Machine-learning estimates, not calculations

According to ML-predicted r2SCAN+rVV10, Pm-3m HoHg(110) on P4/mbm Nb3Si2(100) has a work of separation of 2.9 J/m². At the ML-predicted r2SCAN+rVV10 level, silica(001) (I$\bar{4}$2d) covered by tetragonal pentavanadium trisilicide (110) (remark: this method failed a lab check: work of separation) shows a work of separation of 2.5 J/m². At the ML-predicted r2SCAN+rVV10 level, Ia-3 AgSbF6(100) on Pn-3m SiC2N4(100) shows a work of separation of 0.8 J/m². At the ML-predicted r2SCAN+rVV10 level, hexagonal potassium antimonide (0001) covered by trigonal magnesium bromide (0001) shows a work of separation of 0.2 J/m². At the ML-predicted r2SCAN+rVV10 level, P42/mnm MoO2(101) on P63/mmc Tc(0001) shows a work of separation of 3 J/m². At the ML-predicted r2SCAN+rVV10 level, tetragonal tantalum borate (110) covered by monoclinic Ba$_{2}$ZnO$_{3}$(001) shows a work of separation of 1.1 J/m². At the ML-predicted r2SCAN+rVV10 level, the gold(001)–Sr-terminated SrVO$_{3}$(001) (cubic perovskite structure) interface (remark: this method has passed no lab check, and failed one on pairs that react) shows a work of separation of 1.3 J/m². At the ML-predicted r2SCAN+rVV10 level, cubic lead sulfide (111) covered by monoclinic molybdenum ditelluride (001) (remark: this method failed a lab check: work of separation) shows a work of separation of 0.3 J/m². According to ML-predicted r2SCAN+rVV10, Cmcm NbB(010) on P6/mmm BaAg5(11-21) has a work of separation of 2.5 J/m². At the ML-predicted r2SCAN+rVV10 level, R-3m KHoS2(0001) on P63/m Si3N4(10-10) shows a work of separation of 0.7 J/m². According to ML-predicted r2SCAN+rVV10, Fm-3m PtIn2(110) on P6/mmm AlB2(10-11) has a work of separation of 1.8 J/m². According to ML-predicted r2SCAN+rVV10, Pnma Ca2Ge(100) on I-42d AgInTe2(001) has a work of separation of 1.8 J/m². According to ML-predicted r2SCAN+rVV10, orthorhombic tantalum(V) nitride (001) covered by trigonal lead metaantimonate (10$\bar{1}$1) has a work of separation of 2.3 J/m². According to ML-predicted r2SCAN+rVV10, rhombohedral LaSb$_{5}$O$_{12}$(10$\bar{1}$4) covered by cubic gadolinium stannate (110) has a work of separation of 1.3 J/m². At the ML-predicted r2SCAN+rVV10 level, orthorhombic indium monosulfide (100) covered by tetragonal diplatinum silicide (100) (remark: this method failed a lab check: work of separation) shows a work of separation of 1.1 J/m². At the ML-predicted r2SCAN+rVV10 level, cubic lanthanum nitride (100) covered by cubic lutetium nitride (100) shows a work of separation of 0.9 J/m². According to ML-predicted r2SCAN+rVV10, rhombohedral nickel(II) sulfide (11$\bar{2}$0) covered by hexagonal tungsten mononitride (10$\bar{1}$0) has a work of separation of 1 J/m². At the ML-predicted r2SCAN+rVV10 level, cubic chromium(100) covered by cubic Ir$_{3}$Ge$_{7}$(110) shows a work of separation of 3.1 J/m². According to ML-predicted r2SCAN+rVV10, the strontium(001)–zinc oxide (11$\bar{2}$0) (wurtzite structure) interface (remark: this method failed a lab check: a work of adhesion's change between two substrates) has a work of separation of 1.5 J/m². At the ML-predicted r2SCAN+rVV10 level, tetragonal copper aluminum ditelluride (001) covered by tetragonal barium peroxide (001) shows a work of separation of 0.5 J/m². At the ML-predicted r2SCAN+rVV10 level, orthorhombic lanthanum chromite (100) covered by tetragonal ditantalum boride (101) (remark: this method failed a lab check: work of separation) shows a work of separation of 3.2 J/m². According to ML-predicted r2SCAN+rVV10, Fd-3m Ti2C(111) on P63/mmc Nb2AlC(0001) has a work of separation of 5.8 J/m². According to ML-predicted r2SCAN+rVV10, the strontium(111)–tungsten dioxide (111) (tugarinovite structure) interface (remark: this method has passed no lab check, and failed one on pairs that react) has a work of separation of 1.8 J/m². At the ML-predicted r2SCAN+rVV10 level, orthorhombic platinum dioxide (110) covered by tetragonal TiAlN$_{2}$(001) [rock salt (100)] (remark: this method failed a lab check: work of separation) shows a work of separation of 4.5 J/m². At the ML-predicted r2SCAN+rVV10 level, trigonal SrMg$_{2}$N$_{2}$(10$\bar{1}$1) covered by hexagonal dysprosium(10$\bar{1}$0) (remark: this method failed a lab check: work of separation) shows a work of separation of 1.4 J/m². According to ML-predicted r2SCAN+rVV10, monoclinic Ga$_{4}$GeO$_{8}$(001) covered by tetragonal Ti$_{5}$Te$_{4}$(110) (remark: this method failed a lab check: work of separation) has a work of separation of 1 J/m². According to ML-predicted r2SCAN+rVV10, orthorhombic tetraindium triselenide (010) covered by cubic potassium hydride (100) has a work of separation of 0.3 J/m². At the ML-predicted r2SCAN+rVV10 level, trigonal CaCd$_{2}$P$_{2}$(10$\bar{1}$1) covered by orthorhombic Cu$_{2}$CdSiSe$_{4}$(110) shows a work of separation of 0.6 J/m². At the ML-predicted r2SCAN+rVV10 level, rhombohedral RbErS$_{2}$(10$\bar{1}$4) covered by cubic strontium chloride (110) shows a work of separation of 0.5 J/m². At the ML-predicted r2SCAN+rVV10 level, P-6m2 ZrTe(10-11) on P63/mmc LaSeF(0001) (remark: this method failed a lab check: work of separation) shows a work of separation of 1.1 J/m². At the ML-predicted r2SCAN+rVV10 level, F-43m GaAs(111)A on R-3m NaHoS2(0001) shows a work of separation of 0.6 J/m². According to ML-predicted r2SCAN+rVV10, rhombohedral RbPrSe$_{2}$(10$\bar{1}$4) covered by hexagonal yttrium disilicide (10$\bar{1}$0) (remark: this method failed a lab check: work of separation) has a work of separation of 0.6 J/m².